Estimates, from a fitted model

ML-estimated heat conductivity [W/(m K)]:
Ca0.96Ba0.04GeO3 = 4.1
Bi0.93Sb0.07 = 7.8
PtSe7V2 = 2.6
EuAgSeO = 1.4
NaTmW2O8 = 2.7
YRhBi (space group No. 216) = 6.9
Nb0.8Mo3.2TaC4.7 = 28
Zr0.73Ti0.27CoSb = 12